| formula | symmetry | case | theory | remark | result |
|---|---|---|---|---|---|
| calcium rhodium cobalt silicide CaRhCoSi2 | I-4m2 | - | ML-r²SCAN | - | estimated bandgap energy 0.00 eV |
| HeHf2Lu2O13Os2Ra | P-3m1 | - | ML-r²SCAN | without LO-TO splitting | highest optical phonon frequency at Γ 852 cm⁻¹ |
| non-crystalline Si0.88Hf0.12O0.898N0.735 | - | - | ML-r2SCAN+rVV10 | a learned potential made the glass | Young's modulus (Y) 146 GPa |
| TiAl3/CdSe(000-1) Schottky contact | - | - | ML-r2SCAN with HSE06 band edges | this method failed a lab check | Schottky barrier Φ_n -0.05 eV |
| amorphous Hf68B20Mo12 | - | - | ML-r²SCAN | a learned potential made the glass | dens. 12.79 g/cm3 |
| Be9C3N2 | I-4m2 | - | ML-HSE | - | estimated bandgap energy 2.36 eV |
| SiGe (90.625% Ge)/In0.0625Al0.4375Ga0.5As heterostructure on InP(001) | - | - | ML-HSE06 + SOC | this method failed a lab check | CBM of In0.0625Al0.4375Ga0.5As relative to Si0.09375Ge0.90625 0.41 eV |
| PbO | P4/nmm | Cl on O's site | ML-r2SCAN+rVV10 with HSE06 band edges | further charges may be stable | donor level (+/0) above E_v 1.88 eV |
| a-Si0.8Nb0.2O2.1/GaN gate stack | - | - | ML-r2SCAN with hybrid band edges | a learned potential made the glass; this method failed a lab check | CBM of Si0.8Nb0.2O2.1 relative to GaN 2.30 eV |
| Cr-Ni-Rh-Pt compound CrNiRhPt | Pmmm | - | ML-r²SCAN | - | estimated bandgap energy 0.00 eV |
| crystalline MoOs–a-ZrO2 interface | - | - | ML-r²SCAN | a learned potential made the glass; this method failed a lab check | EWF 4.21 eV |
| non-crystalline Zr0.64Si0.36O0.651N0.899 | - | - | ML-r2SCAN with HSE06's shift | a learned potential made the glass; this method failed a lab check | estimated E_Tauc 3.26 eV |